Values estimated by a neural network for real and hypothetical materials:

| compound | symmetry | functional | estimated bandgap energy [eV] |
|---|---|---|---|
| Si8Sn3BiAs20Ru4 | Pm | ML-HSE06 hybrid DFT | 0.0 |
| CdAgYF$_{6}$ | P$\bar{6}$, hexagonal | ML-GW (G0W0@r²SCAN) | 5.8 |
| BeCdHg$_{2}$S$_{4}$ | I$\bar{4}$, tetragonal | ML-HSE06 hybrid DFT | 1.8 |
| MgC$_{6}$H$_{2}$O$_{4}$N$_{2}$·2H$_{2}$O | P$\bar{1}$, triclinic | ML-HSE06 hybrid DFT | 4.1 |
| Cr2O3(PO4) | Pca21 | ML-HSE06 hybrid DFT | 2.3 |
| C$_{2}$H$_{6}$N$_{4}$NaO$_{4}$V | C2/c, monoclinic | ML-HSE06 hybrid DFT | 4.3 |
| C$_{4}$H$_{4}$BrN$_{2}$O$_{3}$Rb | P2$_{1}$/c, monoclinic | ML-HSE06 hybrid DFT | 4.5 |
| Zn$_{4}$MgPb$_{11}$Te$_{16}$ | Cm, monoclinic | ML-HSEsol | 1.1 |
| Sr$_{2}$Sb$_{2}$Te$_{5}$ | P2$_{1}$, monoclinic | ML-HSEsol | 0.8 |
| InCoFe$_{3}$ | Cm, monoclinic | ML-HSE06 hybrid DFT | 0.0 |
| Pb$_{4}$SnTi$_{12}$O$_{34}$ | P2$_{1}$/c, monoclinic | an ML model of an optimally tuned hybrid with spin-orbit coupling | 2.8 |
| C$_{12}$Li$_{14}$N$_{2}$O$_{6}$P$_{2}$Mg | P$\bar{1}$, triclinic | ML-HSE06 hybrid DFT | 3.0 |